Surrogate-model predictions

Formula; Theory; Remark; Work of separation [J/m²]
V (110) deposited on aluminium diboride-type MgB2 (10−11); ML-estimated r2SCAN+rVV10; this method has passed no lab check, and failed one on pairs that react; 4.37
Al (001) deposited on molybdenum disilicide-type MoSi2 (101); ML-estimated r2SCAN+rVV10; this method has passed no lab check, and failed one on pairs that react; 2.69